Estimates, from a fitted model

Columns: ML-estimated fundamental band gap [eV]; ML-estimated enthalpy of formation [eV/atom]
Eu4.8Mo2Nd0.2O12: 2.1, -3.03
Pnma La0.96Mn0.15Fe0.85O3: 1.9, -2.85
Pbca PtSeS: 0.79, -0.37
Hg3Sc2Na6Te9: 1.3, -0.87
NaIn2AgS4: 2.1, -0.79
ZnSmRbSe3: 2.5, -1.60
SnAl2SrSe6: 2.2, -1.13
Na4Mn2Zn2Se3Br16: 2.5, -1.06